Estimated by a model fitted to DFT

Calculations on Sr(0001)/BaMg$_2$Sb$_2$(0001) with ML-predicted r2SCAN+rVV10 (remark: this method failed a lab check: work of separation) yield a separation work of 0.9 J/m^2.

Calculations on LuMg(110)/RbF(100) with ML-predicted r2SCAN+rVV10 (remark: this method failed a lab check: work of separation) yield a separation work of 0.6 J/m^2.

With ML-predicted r2SCAN+rVV10, we obtain for Ta$_2$C(10$\bar{1}$0)/Nb$_3$Pt(100) a separation work of 6.1 J/m^2.

Calculations on Ta$_3$B$_2$(100)/Ca$_3$SnO(110) with ML-predicted r2SCAN+rVV10 (remark: this method failed a lab check: work of separation) yield a separation work of 1.8 J/m^2.

Calculations on Pd$_3$B(001)/Sr$_2$Nb$_2$O$_7$(010) with ML-predicted r2SCAN+rVV10 (remark: this method failed a lab check: work of separation) yield a separation work of 0.9 J/m^2.

With ML-predicted r2SCAN+rVV10, we obtain for Zr$_2$Si(101)/HfSiO$_4$(101) (remark: this method failed a lab check: work of separation) a separation work of 2.4 J/m^2.

With ML-predicted r2SCAN+rVV10, we obtain for LaTe(100)/ScPt(110) a separation work of 1.1 J/m^2.

Calculations on Co$_2$B(110)/AgLaOS(001) with ML-predicted r2SCAN+rVV10 (remark: this method failed a lab check: work of separation) yield a separation work of 2.6 J/m^2.